Approximate values from a learned model (not first-principles results):

Calculations on Zn2Al3Ta3Sr6O20 in C2/c with ML-r2SCAN (remark: without LO-TO splitting) yield a top zone-centre optical mode of 886 cm⁻¹.
Calculations on In3Li4Ge3O12Cl in P-43n with ML-r2SCAN (remark: without LO-TO splitting) yield a top zone-centre optical mode of 829 cm⁻¹.
Calculations on Sc3Pd2Ge9 in Immm with ML-r2SCAN yield an E_f of -0.4 eV per atom.
Calculations on Sn3Cu8Be4PS16 in P-42m with ML-r2SCAN yield a bulk modulus B of 82 GPa.
With ML-HSE06 with spin–orbit coupling, we obtain for GaAs0.0625P0.9375/AlAs on In0.375Ga0.625As(001) (remark: this method failed a lab check) a band offset CBM(AlAs) − CBM(GaAs0.0625P0.9375) of 0.2 eV.
Calculations on AgGa9Ti3ScBa in R3m with ML-r2SCAN yield a bulk resistivity at room temperature of 55 μΩ cm.
Calculations on an antimony-for-selenium substitution in Bi4P6Se18 in P-1 (under the most favorable growth conditions for the defect) with ML-r²SCAN+rVV10 with HSE06 band edges (remark: further charges may be stable) yield a midgap formation energy of 1.3 eV.
Calculations on a-Ni57B28Y15 with ML-r2SCAN (remark: a learned potential made the glass) yield a formation energy of -0.3 eV per atom.
Calculations on Al at infinite dilution in body-centered cubic niobium with ML-r2SCAN yield an impurity solution energy relative to its pure element of -0.7 eV.
Calculations on the (100) surface of IrTi7Se8 in Fm-3m with ML-RPBE yield an adsorption energy of atomic oxygen at the GGA-RPBE level of -0.9 eV.
Calculations on O vacancy in CaGa4O7 in C2/c (in the growth that favours it most) with ML-r²SCAN with HSE06 band edges (remark: further charges may be stable) yield a midgap formation energy of 0.2 eV.
With ML-r2SCAN, we obtain for the interchange of one Ti atom and one Hf atom in ordered Hf0.5Ti0.5C in P4/mmm (charge: 0) an energy required to interchange two atoms on nearby lattice sites of 0.1 eV.